Estimated by a model fitted to DFT

surrogate HSE06 predicts that substitutional As on the Si sublattice next to substitutional Na on the Si sublattice in quartz (SiO2) [P3221] has a complex binding energy with E_F at the conduction band's bottom of -1.33 eV. surrogate HSE06 gives a complex of an interstitial H atom and the Zr-on-Hf substitution at nearest-neighbour separation in polar orthorhombic HfO2 an energy gain upon Zr_Hf(0) + H_i(+1) → Zr_Hf–H_i(+1) of -0.02 eV. estimated HSE06 gives Al on C's site next to B on Si's site in 4H-SiC a binding energy with the Fermi level at mid-gap of 1.08 eV. surrogate DFT-HSE06 predicts that an interstitial C atom paired with an interstitial vanadium atom in theta-Al2O3 has an Eb (energy released on pairing) for neutral pair from neutral constituents of 2.88 eV. ML-estimated HSE06 gives a Hf_B substitution next to nickel on the boron site in BN [F-43m] an energy released by the reaction Hf_B(+1) + Ni_B(-2) → Hf_B–Ni_B(-1) of 1.94 eV. estimated HSE06 gives a N atom at an interstitial site beside a Si_Zr substitution in monoclinic ZrO2 [P21/c] a stabilization energy of the pair in Si_Zr(0) + N_i(-2) → Si_Zr–N_i(-2) of 1.1 eV. ML-predicted HSE06 predicts that a nearest-neighbor pair of a Li atom at an interstitial site and N replacing a Si atom in silicon has a binding energy (positive if they attract) (N_Si(0) + Li_i(+1) → N_Si–Li_i(+1)) of 0.31 eV. ML-predicted HSE06 predicts that a Na_Zn substitution beside B substituting for Zn in wurtzite ZnO [P63mc] has a binding energy of the 0 complex of 0.79 eV.